Surrogate-model predictions

Task: estimate the surrogate HSE06 result for the Mn interstitial immediately neighbouring substitutional In on the C site in 4H-SiC (space group P63mc).
Answer: neutral-state association energy 1.75 eV